Estimated by a model fitted to DFT

[ML-HSE06] beta-Ga2O3 (C2/m), Al on Ga's site next to Ta on Ga's site: binding energy (positive if they attract) (Al_Ga(0) + Ta_Ga(0) → Al_Ga–Ta_Ga(0)) = 0.02 eV
[ML-predicted HSE06] magnesium oxide, indium–fluorine complex (In(Mg)–F(O)): binding energy (positive if they attract) (F_O(+1) + In_Mg(0) + e⁻ → F_O–In_Mg(0)) = 1.06 eV
[ML-HSE06] CuAu-I ordered In0.5Ga0.5As (P-4m2, no. 115), tantalum–molybdenum complex (Ta(Ga)–Mo(In)), an ordered alloy: binding energy (positive if they attract) (Mo_In(+1) + Ta_Ga(+1) → Mo_In–Ta_Ga(+2)) = -0.04 eV
[estimated HSE06] sinoite (disilicon dinitride oxide), tellurium–oxygen complex (Te(N)–O(Si)): binding energy (positive if they attract) (O_Si(-2) + Te_N(-1) → O_Si–Te_N(-3)) = 4.33 eV
[ML-HSE06] α-quartz germanium dioxide (P3121, no. 152), antimony–iodine complex (Sb(Ge)–I(O)): binding energy (positive if they attract) (between neutral defects) = 0.93 eV
[estimated HSE06] aluminum nitride, iron–gallium complex (Fe(i)–Ga(Al)): binding energy (positive if they attract) (Ga_Al(0) + Fe_i(+2) → Ga_Al–Fe_i(+2)) = 0.08 eV
[ML-predicted HSE06] hexagonal boron nitride, cobalt–chlorine complex (Co(i)–Cl(N)): binding energy (positive if they attract) (Cl_N(+2) + Co_i(+2) → Cl_N–Co_i(+4)) = -2.95 eV
[ML-HSE06] gallium nitride, nitrogen–potassium complex (N(i)–K(Ga)): binding energy (positive if they attract) (K_Ga(-2) + N_i(+1) → K_Ga–N_i(-1)) = 1.72 eV
[ML-HSE06] C (Fd-3m), N on C's site next to interstitial N: binding energy (positive if they attract) (between neutral defects) = 4.24 eV
[ML-HSE06] monoclinic hafnium oxide (P21/c, no. 14), arsenic–aluminum complex (As(O)–Al(Hf)): binding energy (positive if they attract) (Al_Hf(-1) + As_O(+3) → Al_Hf–As_O(+2)) = 3.07 eV
[ML-HSE06] 4H-silicon carbide, oxygen–beryllium complex (O(Si)–Be(Si)): binding energy (positive if they attract) (Be_Si(-2) + O_Si(+1) → Be_Si–O_Si(-1)) = 1.53 eV
[surrogate HSE06] anatase TiO2 (I41/amd), vacancy of Ti next to interstitial Li: binding energy (positive if they attract) (v_Ti(-4) + Li_i(+1) → v_Ti–Li_i(-3)) = 1.29 eV
[ML-HSE06] monoclinic zirconia, tantalum–strontium complex (Ta(Zr)–Sr(Zr)): binding energy (positive if they attract) (Sr_Zr(0) + Ta_Zr(+1) + h⁺ → Sr_Zr–Ta_Zr(+2)) = 0.38 eV
[ML-predicted HSE06] alpha-quartz SiO2 (P3221), Lu on Si's site next to interstitial Li: binding energy (positive if they attract) (Lu_Si(-1) + Li_i(+1) → Lu_Si–Li_i(0)) = 1.46 eV
[ML-estimated HSE06] hexagonal lanthanum oxide (P-3m1, no. 164), sodium–vacancy complex (Na(i)–V(O)): binding energy (positive if they attract) (v_O(+2) + Na_i(+1) → v_O–Na_i(+3)) = -0.13 eV
[ML-predicted HSE06] tetragonal SrTiO3 (I4/mcm), Re on Sr's site next to interstitial Cu: binding energy (positive if they attract) (Fermi level at the host's own trapped hole's level) = -0.03 eV